Estimates for ideal, clean interfaces

Q: What does surrogate r²SCAN+rVV10 give for SiC2N4 (100)/BaAu2O4 (100)?
A: The work of separation (WoS) is 1.2 J m⁻².

Q: What does surrogate r²SCAN+rVV10 give for Imm2 Cu2GeTe3(010) on P21/c TlAsS2(001) (remark: this method failed a lab check: work of separation)?
A: The work of separation (WoS) is 0.3 J m⁻².

Task: estimate the surrogate r²SCAN+rVV10 result for lanthanum (111) on top of tugarinovite-type tungsten dioxide (111) (remark: this method has passed no lab check, and failed one on pairs that react).
Answer: interfacial cleavage energy 2.2 J m⁻²

Q: What does surrogate r²SCAN+rVV10 give for R-3c CaCO3(10-14) on R3m KBrO3(11-20)?
A: The work of separation (WoS) is 0.5 J m⁻².

Task: estimate the surrogate r²SCAN+rVV10 result for niobium disilicide (0001)/tungsten diphosphide (010).
Answer: work of separation (WoS) 2.1 J m⁻²

Task: estimate the surrogate r²SCAN+rVV10 result for P-6m2 MoP(10-11) on Cmcm TaB(111).
Answer: work of separation (WoS) 4.2 J m⁻²

Task: estimate the surrogate r²SCAN+rVV10 result for Ti6O (0001)/LaMg2 (100).
Answer: work of separation (WoS) 2.6 J m⁻²

Task: estimate the surrogate r²SCAN+rVV10 result for PrCd (110)/TiGa3 (112).
Answer: work of separation (WoS) 2.2 J m⁻²

Q: What does surrogate r²SCAN+rVV10 give for LaPt2 (100)/gallium (001)?
A: The work of separation (WoS) is 2.4 J m⁻².

Q: What does surrogate r²SCAN+rVV10 give for tantalum disulfide (0001)/silver thioarsenite (11-20) (remark: this method failed a lab check: work of separation)?
A: The work of separation (WoS) is 0.4 J m⁻².

Task: estimate the surrogate r²SCAN+rVV10 result for indium bismuthide (001)/thorium (100).
Answer: work of separation (WoS) 1.6 J m⁻²

Q: What does surrogate r²SCAN+rVV10 give for Hf5Te4 (110)/gold (100)?
A: The work of separation (WoS) is 1.9 J m⁻².

Task: estimate the surrogate r²SCAN+rVV10 result for magnesium carbonate (10-14)/magnesium chloride (0001).
Answer: work of separation (WoS) 0.2 J m⁻²

Q: What does surrogate r²SCAN+rVV10 give for platinum (001) on top of zircon-type zirconium silicate (101) (remark: this method failed a lab check: a work of adhesion's change between two substrates)?
A: The interfacial cleavage energy is 1.5 J m⁻².

Q: What does surrogate r²SCAN+rVV10 give for YGe (010)/sodium peroxide (10-10) (remark: this method failed a lab check: work of separation)?
A: The work of separation (WoS) is 1.4 J m⁻².

Q: What does surrogate r²SCAN+rVV10 give for AuSn4 (110)/yttrium platinum antimonide (100) (remark: this method failed a lab check: work of separation)?
A: The work of separation (WoS) is 1.7 J m⁻².